Neural-network predictions (not first-principles results)

[ML-r2SCAN] (Tm,Tc)O_x-inserted amorphous SiO2/HfO2 (inserted cations: 75% Tm, 25% Tc) (remark: a learned potential made the glass; this method failed a lab check; the HfO2 is largely crystalline): threshold shift = -0.234 V
[ML-r2SCAN] orthorhombic AuIr3La9Sn7 (Cmmm, #65): plasma frequency = 2.16 eV
[an ML model of a dielectric-dependent hybrid + spin-orbit coupling] β-Al0.75Ga1.25O3/β-Al1.5In0.5O3 on β-Al0.5In0.25Ga1.25O3(−201) (remark: this method failed a lab check): hole barrier from the first layer into the second = 0.00 eV
[ML-r2SCAN+rVV10 with HSE06 band edges] hexagonal BeO(11-20)/orthorhombic SnS(100): valence offset (film less substrate) = -4.04 eV
[ML-r2SCAN] hexagonal Mn (P6_3/mmc, #194), dilute Sn dopant: heat of solution from its element = -0.08 eV
[ML-r2SCAN+rVV10] tetragonal CdCl4NaRb (I4mm, #107): electron effective mass = 0.50 electron masses
[ML-r2SCAN+rVV10] monoclinic Mg2N3Nb(100) surface (C2/c, #15): ionization energy = 4.43 eV
[ML-r2SCAN+rVV10] trigonal PtS2(0001) deposited on SiO2(101) [P4_12_12] (remark: this method failed a lab check): work of separation = 0.66 J/m²
[ML-r2SCAN+rVV10 with HSE06 band edges] cubic ScAl3(111)/rhombohedral Sb2Te3(0001) Schottky contact (remark: this method failed a lab check): electron barrier = -0.27 eV
[ML-r2SCAN] HfCoB2 (Pnma), (210) surface: surface energy = 2.77 J/m²
[ML-r2SCAN+U and HSE06] triclinic Ag2AlF7Mn (P-1, #2): electronic permittivity = 2.45
[ML-r2SCAN+rVV10 with HSE06 band edges] orthorhombic BaGeO3(001)/cubic BaO(100): valence offset (film less substrate) = -2.27 eV
[an ML model of a learned potential] lanthanum magnesium oxynitride glass (La0.86Mg0.14O0.92N0.34): density = 5.50 g/cm³
[ML-r2SCAN+rVV10 with HSE06 band edges] Fm-3m MnS(100) on Fd-3m MgSc2S4(110): valence offset (film less substrate) = 1.16 eV
[ML-GW (G₀W₀@r2SCAN)] MgHfO2(OH)2 (P21/c): predicted band gap = 7.56 eV
[ML-r2SCAN] interface between Gd and AlGaN2(10-10): interface energy = -2.09 J/m²